ML-r2SCAN+rVV10 predicts that Mn<sub>9</sub>As<sub>2</sub>Se<sub>6</sub> (space group Pmm2) has a maximum phonon gap of 8 cm^-1. ML-r2SCAN+rVV10 gives Hf<sub>4</sub>Al<sub>3</sub>Sb<sub>3</sub>S<sub>19</sub> (space group Pm) a maximum phonon gap of 12 cm^-1. ML-r2SCAN+rVV10 gives FeC<sub>12</sub>As<sub>4</sub>H<sub>8</sub>Se<sub>2</sub>Cl<sub>2</sub> (space group P-1) a maximum phonon gap of 1423 cm^-1. ML-DFT-r2SCAN gives the potassium zinc fluoride KZn2F5 (space group Cmcm) a maximum phonon gap of 0 cm^-1. ML-DFT-r2SCAN predicts that BaSr<sub>2</sub>MgC<sub>2</sub>O<sub>8</sub> (space group P-1) has a maximum phonon gap of 348 cm^-1. ML-DFT-r2SCAN predicts that TiGaSi<sub>3</sub>MoIr<sub>5</sub> (space group P-42m) has a maximum phonon gap of 41 cm^-1. ML-r2SCAN+rVV10 predicts that Zn3S2Se (space group Cc) has a maximum phonon gap of 37 cm^-1. ML-DFT-r2SCAN gives CsCdScF6 (space group Imma) a maximum phonon gap of 28 cm^-1. ML-DFT-r2SCAN gives Ga<sub>4</sub>SiS<sub>4</sub> (space group Pa-3) a maximum phonon gap of 55 cm^-1. ML-DFT-r2SCAN predicts that CuLa<sub>2</sub>WO<sub>7</sub> (space group P2<sub>1</sub>/c) has a maximum phonon gap of 29 cm^-1. ML-DFT-r2SCAN gives Ca9Sc3Cu2Si8Au6 (space group Cm) a maximum phonon gap of 16 cm^-1. ML-r2SCAN+U predicts that GdAl<sub>3</sub>(ScO<sub>3</sub>)<sub>4</sub> (space group R32) has a maximum phonon gap of 12 cm^-1. ML-r2SCAN+rVV10 gives RbLa<sub>2</sub>F<sub>7</sub> (space group P2<sub>1</sub>/c) a maximum phonon gap of 11 cm^-1. ML-DFT-r2SCAN predicts that Al4Zn3Ga2Ge3N12 (space group P-42m) has a maximum phonon gap of 40 cm^-1. ML-DFT-r2SCAN gives Sr<sub>5</sub>(AsO<sub>4</sub>)<sub>3</sub>Cl apatite a maximum phonon gap of 349 cm^-1. ML-DFT-r2SCAN predicts that KNa<sub>2</sub>ZnIn<sub>4</sub>F<sub>17</sub> (space group C2/m) has a maximum phonon gap of 16 cm^-1.